Surrogate-model predictions

According to ML-predicted HSE06, Ba on Hf's site next to Mn on Hf's site in monoclinic HfO2 (remark: shallow levels aren't counted) has a position of the -2/-3 level above the VBM of 2.38 eV.